Crystal; Symmetry; System; Functional; Result
BaAs2V2O11; #166; As–V antisite pair, charge: 0; ML-DFT (r2SCAN); close anti-site pair energy 1.19 eV
Cu2BeGeS4; #31; interstitial Cu diffusion, ion charge: 1, path: the easiest; ML-HSE06 on a learned potential's paths; migration barrier E_m 0.17 eV
rubidium vanadium oxide RbVO3; #57; (120) face, from the bulk band edges; ML-DFT (r2SCAN); ionisation energy 7.56 eV
Zn2GeS3; #36; interstitial Zn diffusion, ion charge: 1, path: the easiest; ML-HSE06 on a learned potential's paths; migration barrier E_m 0.46 eV